Sc$_3$SiSe$_2$ [C2/m] was studied in ML-r2SCAN, where its intrinsic resistivity at 300 K equals 19.6 μΩ cm.